Q: What does ML-r2SCAN give for Ni3CdN (Pm-3m)?
A: The crystal density is 9.00 g/cc.